# Learned estimates of DFT results for materials that may not exist (not simulated directly)

ML-r2SCAN+rVV10 run on Cr (110)–litharge-structured SnO (001) interface (remark: this method failed a lab check) finished: interfacial cleavage energy = 1.60 J m⁻²
ML-r2SCAN+rVV10 run on Pt(111) on TaN-ended TaN(0001) (ε-TaN structure) (remark: this method failed a lab check) finished: interfacial cleavage energy = 2.56 J m⁻²
ML-r2SCAN+rVV10 run on Pd (111)–rock salt-structured ZrN (110) interface (remark: this method failed a lab check) finished: interfacial cleavage energy = 3.86 J m⁻²
ML-r2SCAN+rVV10 run on Rh (111)–N-terminated antiperovskite-structured Ti3AlN (001) interface (remark: this method failed a lab check) finished: interfacial cleavage energy = 4.46 J m⁻²
ML-r2SCAN+rVV10 run on Pd (001)–Ti-terminated 312 MAX-structured Ti3AlC2 (0001) interface (remark: this method failed a lab check) finished: interfacial cleavage energy = 5.76 J m⁻²
ML-r2SCAN+rVV10 run on Sb (0001)–MnP-structured IrSi (011) interface (remark: this method failed a lab check) finished: interfacial cleavage energy = 1.11 J m⁻²
ML-r2SCAN+rVV10 run on Ir(111) on TiC(001) (rock salt structure) (remark: this method failed a lab check) finished: interfacial cleavage energy = 3.60 J m⁻²
ML-r2SCAN+rVV10 run on Pt3Sn (111)–cuprite-structured Cu2O (111) interface (remark: this method failed a lab check) finished: interfacial cleavage energy = 1.90 J m⁻²
ML-r2SCAN+rVV10 run on Ti (0001)–Mo-terminated cubic perovskite-structured SrMoO3 (001) interface (remark: this method failed a lab check) finished: interfacial cleavage energy = 4.05 J m⁻²
ML-r2SCAN+rVV10 run on RuAl (110)–thortveitite-structured Sc2Si2O7 (111) interface (remark: this method failed a lab check) finished: interfacial cleavage energy = 1.10 J m⁻²
ML-r2SCAN+rVV10 run on CuAu (101)–Ga2O3 (0001) (corundum type) interface (remark: this method failed a lab check) finished: interfacial cleavage energy = 1.16 J m⁻²
ML-r2SCAN+rVV10 run on Al (001)–Co2Si-structured Ni2Si (101) interface (remark: this method failed a lab check) finished: interfacial cleavage energy = 3.27 J m⁻²
ML-r2SCAN+rVV10 run on Sb (0001)–matlockite-structured LaOBr (001) interface (remark: this method failed a lab check) finished: interfacial cleavage energy = 0.21 J m⁻²
ML-r2SCAN+rVV10 run on TiN(001) on NbC(110) (rock salt structure) (remark: this method failed a lab check) finished: interfacial cleavage energy = 2.70 J m⁻²
ML-r2SCAN+rVV10 run on Co (0001)–ζ-Fe2N-structured W2C (101) interface (remark: this method failed a lab check) finished: interfacial cleavage energy = 4.16 J m⁻²
ML-r2SCAN+rVV10 run on Os (0001)–valentinite-structured Sb2O3 (100) interface (remark: this method failed a lab check) finished: interfacial cleavage energy = 0.92 J m⁻²